Machine-learning estimates, not calculations

Crystal & Method & Remark & Result \\
\hline
C2/m Ga4GeO8(001) with an I4_1/amd ZrSiO4(110) overlayer & estimated r2SCAN+rVV10 & - & work of interfacial separation 1.7 J/m2 \\
Fm-3m HfN(100) on P-43m Cu3NbS4(110) & estimated r2SCAN+rVV10 & this method failed a lab check: work of separation & work of interfacial separation 1.2 J/m2 \\
I-42m Cu2CdGeTe4(110) with a P6_3/mmc MnBi(10-10) overlayer & estimated r2SCAN+rVV10 & this method failed a lab check: work of separation & work of interfacial separation 1 J/m2 \\
Fd-3m NdMg2(110) on Pm-3m Na3OCl(110) & estimated r2SCAN+rVV10 & this method failed a lab check: work of separation & work of interfacial separation 1.3 J/m2 \\
Cc Cu2SiS3(010) with a Fm-3m Cu(100) overlayer & estimated r2SCAN+rVV10 & this method failed a lab check: work of separation & work of interfacial separation 1.6 J/m2 \\
P6_3/mmc C(0001) with a Pm-3m YPt3(100) overlayer & estimated r2SCAN+rVV10 & - & work of interfacial separation 0.7 J/m2 \\
Fm-3m K2Te(110) with a P6_3/mmc TaS2(0001) overlayer & estimated r2SCAN+rVV10 & this method failed a lab check: work of separation & work of interfacial separation 0.4 J/m2 \\
P2_12_12_1 GeF2(100) with an I4_1md TaAs(103) overlayer & estimated r2SCAN+rVV10 & this method failed a lab check: work of separation & work of interfacial separation 0.7 J/m2 \\
Fm-3m PbTe(100) on Fm-3m CaO(100) & estimated r2SCAN+rVV10 & - & work of interfacial separation 0.4 J/m2 \\
Fm-3m K2O(111) with a Fddd Sc2S3(001) overlayer & estimated r2SCAN+rVV10 & - & work of interfacial separation 1.1 J/m2 \\
Cmc2_1 HfGeTe4(010) with a Pm-3m NbIr3(110) overlayer & estimated r2SCAN+rVV10 & this method failed a lab check: work of separation & work of interfacial separation 2.4 J/m2 \\
Fm-3m ScSe(100) with a Pm-3m TbHg(110) overlayer & estimated r2SCAN+rVV10 & - & work of interfacial separation 1.3 J/m2 \\
Fm-3m NbC(100) on Cmcm CrB(010) & estimated r2SCAN+rVV10 & - & work of interfacial separation 3.8 J/m2 \\
Zn(0001) on Mo-ended Mo2B(001) (CuAl2 structure) & estimated r2SCAN+rVV10 & this method has passed no lab check, and failed one on pairs that react & work of separation (WoS) 3.3 J/m2 \\
I4/mmm SrO2(001) with a Pm-3m HfIr3(100) overlayer & estimated r2SCAN+rVV10 & this method failed a lab check: work of separation & work of interfacial separation 4.7 J/m2 \\
Fddd RuGa2(001) with a P6_3/mcm Hf5Si3(0001) overlayer & estimated r2SCAN+rVV10 & this method failed a lab check: work of separation & work of interfacial separation 3.4 J/m2 \\
Pnma Ca2Sn(100) with a Fm-3m KCl(100) overlayer & estimated r2SCAN+rVV10 & - & work of interfacial separation 0.4 J/m2 \\
Fm-3m Pd(100) with a Fm-3m Al(110) overlayer & estimated r2SCAN+rVV10 & - & work of interfacial separation 4.9 J/m2 \\
P6_3/mmc Ru(10-10) with a Fm-3m Au(110) overlayer & estimated r2SCAN+rVV10 & - & work of interfacial separation 3.2 J/m2 \\
R-3m NaTmS2(10-14) with an I4_1/a SrMoO4(001) overlayer & estimated r2SCAN+rVV10 & - & work of interfacial separation 0.8 J/m2 \\
Ce(111) on WC-ended W2C(110) (ζ-Fe2N structure) & estimated r2SCAN+rVV10 & this method has passed no lab check, and failed one on pairs that react & work of separation (WoS) 4.3 J/m2 \\
R-3 CaSnO3(10-14) with a Cmcm NiB(110) overlayer & estimated r2SCAN+rVV10 & this method failed a lab check: work of separation & work of interfacial separation 1.4 J/m2 \\
F-43m BN(110) with an I4_1/a CaWO4(001) overlayer & estimated r2SCAN+rVV10 & - & work of interfacial separation 1.1 J/m2 \\
Pm-3m TiTc(111) with a P6_3/mmc Hf3Al3C5(0001) overlayer & estimated r2SCAN+rVV10 & - & work of interfacial separation 3.7 J/m2 \\